Crystal & Symmetry & Theory & Conduction-band effective mass [m0] \\
\hline
Na3U2Mo4Rh3O24 & P-3m1 & ML-r2SCAN & 15.6 \\
Br1 Na2 O10 Rb1 Sc6 & #62 & ML-r2SCAN & 1.94 \\